Q: What does ML-r2SCAN+rVV10 give for monolayer SnS on Zn(10-10)?
A: The ideal work of separation (unrelaxed) is 0.52 J m⁻².

Task: estimate the ML-DD-RSH-CAM result for the point defect V<sub>F</sub> in rhombohedral RhF<sub>3</sub> (R-3c, No. 167) (remark: further charges may be stable).
Answer: (−/0) thermodynamic transition level above the valence band edge 3.35 eV

Task: estimate the ML-r2SCAN+U result for the K–Mn antisite pair in monoclinic MnK<sub>2</sub>O<sub>3</sub> (C2/c, No. 15) (charge: 0).
Answer: energy cost of swapping two nearby atoms 3.71 eV

Q: What does ML-r²SCAN give for Ba2PdZn3Sn4 (P-4m2)?
A: The predicted band gap is 0.00 eV.

Q: What does ML-r2SCAN+rVV10 give for the (111) surface of monoclinic PbNbK<sub>8</sub>As<sub>5</sub> (C2/c, No. 15)?
A: The specific surface energy is 0.34 J m⁻².

Q: What does ML-r²SCAN give for the (101) surface of monoclinic BiLa<sub>2</sub>O<sub>5</sub> (C2, No. 5)?
A: The specific surface energy is 0.63 J m⁻².

Task: estimate the ML-r²SCAN result for rhombohedral Bi<sub>3</sub>Pt<sub>2</sub> (R-3c, No. 167).
Answer: unscreened plasma frequency 3.95 eV

Q: What does ML-r2SCAN+rVV10 give for monolayer PdS2 on IrTe2?
A: The ideal work of separation (unrelaxed) is 0.31 J m⁻².

Q: What does ML-r²SCAN give for orthorhombic InEuO<sub>3</sub> (Pnma, No. 62) (at T = 300 K)?
A: The k<sub>L</sub> (no isotope scattering) is 4.4 W m⁻¹ K⁻¹.

Task: estimate the ML-HSE06 result for As<sub>15</sub>Sb<sub>12</sub>Te<sub>18</sub>Se<sub>55</sub> glass (at.%) (remark: a learned potential made the glass).
Answer: predicted band gap excluding tail states 1.63 eV

Q: What does ML-r2SCAN+rVV10 give for amorphous Ti79Ge21 oxide (remark: a learned potential made the glass)?
A: The per-atom formation energy is -2.95 eV/atom.

Q: What does ML-r²SCAN give for the (211) surface of tetragonal AgIr<sub>8</sub> (I4/mmm, No. 139)?
A: The work function Φ is 4.98 eV.